Estimated by a model fitted to DFT

Compound & Theory & Interface separation energy [J/m²] \\
\hline
F-43m TiPtGe(100) on top of I-4 ZnIn2Se4(100) & surrogate r²SCAN+rVV10 & 1.57 \\
Fm-3m LiCl(100) on top of P4/nmm SnO(001) & surrogate r²SCAN+rVV10 & 0.21 \\
P-3m1 La2O3(01-11) on top of F-43m GaAs(111)A & surrogate r²SCAN+rVV10 & 1.06 \\
R-3m TlSbTe2(0001) on top of C2221 Y3TaO7(110) & surrogate r²SCAN+rVV10 & 0.33 \\